compound  space group  theory  hole effective mass mp* [m₀]
monoclinic CsK2PaS4  C2/m, monoclinic  ML-r2SCAN+rVV10  2.1
triclinic Tl3As5PbS10  P1, triclinic  ML-r²SCAN  2.1
monoclinic CuZn2TeO6  C2/c, monoclinic  ML-r²SCAN  8
orthorhombic C3HI2NS  Cmce, orthorhombic  ML-r2SCAN+rVV10  2.3
triclinic C11K8ClN3O  P-1, triclinic  ML-r2SCAN+rVV10  12
Sb4TeSe5  P2/m  ML-r2SCAN+rVV10  0.28
CaUO2(TeO3)2  C2/m  ML-r2SCAN+rVV10  2.7
Rb2WOCl5  P-6c2  ML-r2SCAN+U  12